# Predictions of a model fitted to DFT

At the ML model of a dielectric-dependent hybrid + spin-orbit coupling level, PbZr0.25Sn0.75O3/BaHf0.75Ti0.25O3 on KNbO3(001) (remark: this method failed a lab check) shows a ΔEc (BaHf0.75Ti0.25O3 relative to PbZr0.25Sn0.75O3) of 0.41 eV.
At the ML model of a dielectric-dependent hybrid + spin-orbit coupling level, the LaY0.5Al0.5O3/LaScO3 heterojunction (substrate: K0.5Ag0.5TaO3(001)) (remark: this method failed a lab check) shows a ΔEc (LaScO3 relative to LaAl0.5Y0.5O3) of -0.48 eV.
According to an ML model of a dielectric-dependent hybrid + spin-orbit coupling, the β-Ga1.5In0.5O3/β-Ga1.25Al0.75O3 heterojunction (substrate: β-Ga2O3(010)) (remark: this method failed a lab check) has a ΔEc (β-Al0.75Ga1.25O3 relative to β-In0.5Ga1.5O3) of 1.27 eV.
At the ML model of a dielectric-dependent hybrid + spin-orbit coupling level, the LaIn0.5Sc0.5O3/KTaO3 heterojunction (substrate: KTaO3(001)) (remark: this method failed a lab check) shows a ΔEc (KTaO3 relative to LaSc0.5In0.5O3) of -2.87 eV.
At the ML model of a dielectric-dependent hybrid + spin-orbit coupling level, PbTiO3/BaSnO3 on LaAlO3(001) (remark: this method failed a lab check) shows a ΔEc (BaSnO3 relative to PbTiO3) of -0.22 eV.
According to an ML model of a dielectric-dependent hybrid + spin-orbit coupling, the SrHfO3/Na0.5K0.5TaO3 heterojunction (substrate: SrTi0.25Ge0.75O3(001)) (remark: this method failed a lab check) has a ΔEc (K0.5Na0.5TaO3 relative to SrHfO3) of -2.21 eV.
At the ML model of a dielectric-dependent hybrid + spin-orbit coupling level, the β-Ga1.5Al0.5O3/β-Al1.25In0.5Ga0.25O3 heterojunction (substrate: β-Al0.25In0.25Ga1.5O3(010)) (remark: this method failed a lab check) shows a ΔEc (β-Al1.25In0.5Ga0.25O3 relative to β-Al0.5Ga1.5O3) of -0.02 eV.
At the ML model of a dielectric-dependent hybrid + spin-orbit coupling level, the Y0.5La0.5ScO3/BaGe0.75Ti0.25O3 heterojunction (substrate: K0.5Ag0.5SbO3(001)) (remark: this method failed a lab check) shows a ΔEc (BaTi0.25Ge0.75O3 relative to La0.5Y0.5ScO3) of -2.91 eV.
At the ML model of a dielectric-dependent hybrid + spin-orbit coupling level, NaNbO3/LaGaO3 on NaNbO3(001) (remark: this method failed a lab check) shows a ΔEc (LaGaO3 relative to NaNbO3) of 2.39 eV.
According to an ML model of a dielectric-dependent hybrid + spin-orbit coupling, SrHf0.5Ti0.5O3/Ba0.5Ca0.5Zr0.25Hf0.75O3 on LaAl0.25Sc0.75O3(001) (remark: this method failed a lab check) has a ΔEc (Ba0.5Ca0.5Zr0.25Hf0.75O3 relative to SrHf0.5Ti0.5O3) of 0.88 eV.
At the ML model of a dielectric-dependent hybrid + spin-orbit coupling level, the KNb0.75Ta0.25O3/BiAlO3 heterojunction (substrate: BiAlO3(001)) (remark: this method failed a lab check) shows a ΔEc (BiAlO3 relative to KTa0.25Nb0.75O3) of 0.61 eV.
According to an ML model of a dielectric-dependent hybrid + spin-orbit coupling, SrHfO3/SrZr0.5Hf0.5O3 on SrTiO3(001) (remark: this method failed a lab check) has a ΔEc (SrZr0.5Hf0.5O3 relative to SrHfO3) of -0.28 eV.
According to an ML model of a dielectric-dependent hybrid + spin-orbit coupling, the β-Al1.25In0.25Ga0.5O3/β-Al0.75In0.5Ga0.75O3 heterojunction (substrate: β-Ga2O3(−201)) (remark: this method failed a lab check) has a ΔEc (β-Al0.75In0.5Ga0.75O3 relative to β-Al1.25In0.25Ga0.5O3) of -0.56 eV.
At the ML model of a dielectric-dependent hybrid + spin-orbit coupling level, the Pb0.5Ca0.5GeO3/AgNbO3 heterojunction (substrate: GdInO3(001)) (remark: this method failed a lab check) shows a ΔEc (AgNbO3 relative to Ca0.5Pb0.5GeO3) of 0.42 eV.
At the ML model of a dielectric-dependent hybrid + spin-orbit coupling level, the Bi0.5La0.5ScO3/LaLu0.75Al0.25O3 heterojunction (substrate: KNbO3(001)) (remark: this method failed a lab check) shows a ΔEc (LaAl0.25Lu0.75O3 relative to La0.5Bi0.5ScO3) of 2.26 eV.
At the ML model of a dielectric-dependent hybrid + spin-orbit coupling level, the LaScO3/PbZrO3 heterojunction (substrate: Sr0.5Ca0.5HfO3(001)) (remark: this method failed a lab check) shows a ΔEc (PbZrO3 relative to LaScO3) of -2.09 eV.
At the ML model of a dielectric-dependent hybrid + spin-orbit coupling level, the β-AlGa0.75In0.25O3/β-AlGa0.5In0.5O3 heterojunction (substrate: β-Al1.25Ga0.75O3(−201)) (remark: this method failed a lab check) shows a ΔEc (β-AlIn0.5Ga0.5O3 relative to β-AlIn0.25Ga0.75O3) of -0.42 eV.
At the ML model of a dielectric-dependent hybrid + spin-orbit coupling level, the β-Ga1.25Al0.75O3/β-Ga0.75Al1.25O3 heterojunction (substrate: β-Al0.5Ga1.5O3(010)) (remark: this method failed a lab check) shows a ΔEc (β-Al1.25Ga0.75O3 relative to β-Al0.75Ga1.25O3) of 0.53 eV.
At the ML model of a dielectric-dependent hybrid + spin-orbit coupling level, SrGeO3/CaSnO3 on CaZrO3(001) (remark: this method failed a lab check) shows a ΔEc (CaSnO3 relative to SrGeO3) of 1.73 eV.
According to an ML model of a dielectric-dependent hybrid + spin-orbit coupling, the NaNbO3/BaGe0.5Sn0.5O3 heterojunction (substrate: BaZr0.5Ge0.5O3(001)) (remark: this method failed a lab check) has a ΔEc (BaSn0.5Ge0.5O3 relative to NaNbO3) of -1.43 eV.
At the ML model of a dielectric-dependent hybrid + spin-orbit coupling level, the PbTiO3/Na0.5K0.5SbO3 heterojunction (substrate: CaZrO3(001)) (remark: this method failed a lab check) shows a ΔEc (K0.5Na0.5SbO3 relative to PbTiO3) of -1.78 eV.
According to an ML model of a dielectric-dependent hybrid + spin-orbit coupling, the β-Ga0.75Al1.25O3/β-Ga1.5Al0.5O3 heterojunction (substrate: β-Al1.25In0.5Ga0.25O3(−201)) (remark: this method failed a lab check) has a ΔEc (β-Al0.5Ga1.5O3 relative to β-Al1.25Ga0.75O3) of -0.68 eV.
According to an ML model of a dielectric-dependent hybrid + spin-orbit coupling, the β-Ga2O3/β-Ga0.5Al1.5O3 heterojunction (substrate: β-Al1.5Ga0.5O3(010)) (remark: this method failed a lab check) has a ΔEc (β-Al1.5Ga0.5O3 relative to β-Ga2O3) of 1.61 eV.
At the ML model of a dielectric-dependent hybrid + spin-orbit coupling level, the AgNbO3/SrHfO3 heterojunction (substrate: GdScO3(001)) (remark: this method failed a lab check) shows a ΔEc (SrHfO3 relative to AgNbO3) of 2.91 eV.
According to an ML model of a dielectric-dependent hybrid + spin-orbit coupling, the β-Al0.75In0.5Ga0.75O3/β-Al0.25In0.25Ga1.5O3 heterojunction (substrate: β-Al1.5In0.25Ga0.25O3(001)) (remark: this method failed a lab check) has a ΔEc (β-Al0.25In0.25Ga1.5O3 relative to β-Al0.75In0.5Ga0.75O3) of 0.01 eV.
According to an ML model of a dielectric-dependent hybrid + spin-orbit coupling, the PbZrO3/BaGe0.5Sn0.5O3 heterojunction (substrate: BiScO3(001)) (remark: this method failed a lab check) has a ΔEc (BaSn0.5Ge0.5O3 relative to PbZrO3) of -2.47 eV.
According to an ML model of a dielectric-dependent hybrid + spin-orbit coupling, the CaTi0.5Sn0.5O3/AgNbO3 heterojunction (substrate: Ca0.5Pb0.5Sn0.5Ti0.5O3(001)) (remark: this method failed a lab check) has a ΔEc (AgNbO3 relative to CaSn0.5Ti0.5O3) of -1.73 eV.
At the ML model of a dielectric-dependent hybrid + spin-orbit coupling level, the PbZrO3/SrTi0.75Hf0.25O3 heterojunction (substrate: PbTiO3(001)) (remark: this method failed a lab check) shows a ΔEc (SrHf0.25Ti0.75O3 relative to PbZrO3) of -0.50 eV.
According to an ML model of a dielectric-dependent hybrid + spin-orbit coupling, LaScO3/SrZr0.5Hf0.5O3 on SrZr0.5Hf0.5O3(001) (remark: this method failed a lab check) has a ΔEc (SrZr0.5Hf0.5O3 relative to LaScO3) of -0.50 eV.
At the ML model of a dielectric-dependent hybrid + spin-orbit coupling level, the β-Ga1.5In0.5O3/β-In0.25Al0.75GaO3 heterojunction (substrate: β-Al0.75In0.5Ga0.75O3(001)) (remark: this method failed a lab check) shows a ΔEc (β-Al0.75In0.25GaO3 relative to β-In0.5Ga1.5O3) of 0.69 eV.
At the ML model of a dielectric-dependent hybrid + spin-orbit coupling level, the PbTiO3/K0.5Ag0.5Ta0.75Sb0.25O3 heterojunction (substrate: KTaO3(001)) (remark: this method failed a lab check) shows a ΔEc (K0.5Ag0.5Ta0.75Sb0.25O3 relative to PbTiO3) of 0.37 eV.
According to an ML model of a dielectric-dependent hybrid + spin-orbit coupling, the LaLu0.5Al0.5O3/PbTi0.75Sn0.25O3 heterojunction (substrate: BiSc0.75In0.25O3(001)) (remark: this method failed a lab check) has a ΔEc (PbSn0.25Ti0.75O3 relative to LaAl0.5Lu0.5O3) of -3.26 eV.